Compound  Functional  Remark  Estimated gap without tail states [eV]
amorphous Sb36Ge14S50  ML-r²SCAN+D3  a learned potential made the glass  1.55